ML-DFT-r2SCAN predicts that tetragonal HfRh<sub>2</sub>Si<sub>2</sub> (hafnium rhodium silicide) in I4/mmm has a resistivity times mean free path along worst axis of 17.0 ×10⁻¹⁶ Ω m². ML-DFT-r2SCAN gives trigonal CaPd<sub>6</sub>Bi<sub>2</sub> intermetallic in P-3m1 a resistivity times mean free path along worst axis of 17.8 ×10⁻¹⁶ Ω m². ML-DFT-r2SCAN predicts that rhombohedral Nb<sub>3</sub>HfAl<sub>8</sub> intermetallic in R3m has a resistivity times mean free path along worst axis of 19.8 ×10⁻¹⁶ Ω m². ML-DFT-r2SCAN predicts that tetragonal Ti<sub>4</sub>MnIn<sub>2</sub>Ga intermetallic in P4/mmm has a resistivity times mean free path along worst axis of 40.3 ×10⁻¹⁶ Ω m². ML-DFT-r2SCAN gives hexagonal HfNb<sub>3</sub>SnGeTe<sub>7</sub> in P6<sub>3</sub>22 a resistivity times mean free path along worst axis of 104 ×10⁻¹⁶ Ω m². ML-DFT-r2SCAN predicts that orthorhombic MgSc<sub>5</sub>As<sub>7</sub> (magnesium scandium arsenide) in Imm2 has a resistivity times mean free path along worst axis of 102 ×10⁻¹⁶ Ω m². ML-DFT-r2SCAN predicts that ErRuC2 in Amm2 has a resistivity times mean free path along worst axis of 38.2 ×10⁻¹⁶ Ω m². ML-DFT-r2SCAN gives BaScGa7Ag7Sn in Imm2 a resistivity times mean free path along worst axis of 25.3 ×10⁻¹⁶ Ω m². ML-DFT-r2SCAN gives HfMnPtAl5 in I4mm a resistivity times mean free path along worst axis of 28.8 ×10⁻¹⁶ Ω m². ML-DFT-r2SCAN predicts that Sc2RhGe in P21/m has a resistivity times mean free path along worst axis of 49.2 ×10⁻¹⁶ Ω m². ML-DFT-r2SCAN predicts that Hf2Ta4Al3C3 in C2/c has a resistivity times mean free path along worst axis of 33.9 ×10⁻¹⁶ Ω m². ML-r2SCAN+rVV10 predicts that TaTiSe5 in Cmcm has a resistivity times mean free path along worst axis of 299 ×10⁻¹⁶ Ω m². ML-DFT-r2SCAN gives orthorhombic Ca<sub>2</sub>Pd<sub>5</sub>Pt<sub>5</sub> intermetallic in Pmmm a resistivity times mean free path along worst axis of 14.5 ×10⁻¹⁶ Ω m². ML-DFT-r2SCAN gives hexagonal Y<sub>2</sub>MgN (yttrium magnesium nitride) in P6<sub>3</sub>/mmc a resistivity times mean free path along worst axis of 82 ×10⁻¹⁶ Ω m². ML-DFT-r2SCAN predicts that hexagonal BaPt<sub>2</sub> intermetallic in P6/mmm has a resistivity times mean free path along worst axis of 122 ×10⁻¹⁶ Ω m². ML-DFT-r2SCAN predicts that rhombohedral Zr<sub>3</sub>Sc<sub>12</sub>Bi<sub>4</sub>C<sub>7</sub> (zirconium scandium bismuth carbide) in R-3m has a resistivity times mean free path along worst axis of 102 ×10⁻¹⁶ Ω m². ML-DFT-r2SCAN gives monoclinic ZrCo<sub>5</sub> intermetallic in C2/c a resistivity times mean free path along worst axis of 15.9 ×10⁻¹⁶ Ω m². ML-DFT-r2SCAN predicts that V<sub>2</sub>ZnC MAX phase has a resistivity times mean free path along worst axis of 32.1 ×10⁻¹⁶ Ω m². ML-DFT-r2SCAN predicts that V3Tc2Rh in P4/mmm has a resistivity times mean free path along worst axis of 12.4 ×10⁻¹⁶ Ω m². ML-DFT-r2SCAN predicts that Mg2NiZnN in P4/mmm has a resistivity times mean free path along worst axis of 15.6 ×10⁻¹⁶ Ω m². ML-r2SCAN+rVV10 predicts that tetragonal La<sub>10</sub>Ga<sub>5</sub>Br<sub>4</sub> (lanthanum gallium bromide) in I4/mcm has a resistivity times mean free path along worst axis of 96 ×10⁻¹⁶ Ω m². ML-DFT-r2SCAN predicts that rhombohedral Th<sub>3</sub>VN<sub>4</sub> (thorium vanadium nitride) in R-3m has a resistivity times mean free path along worst axis of 39.8 ×10⁻¹⁶ Ω m². ML-r2SCAN+rVV10 gives tetragonal KPtSe<sub>2</sub> (potassium platinum selenide) in I4/mmm a resistivity times mean free path along worst axis of 220 ×10⁻¹⁶ Ω m². ML-DFT-r2SCAN predicts that Sr2MgGa5FeRh4 in Ibam has a resistivity times mean free path along worst axis of 43.0 ×10⁻¹⁶ Ω m².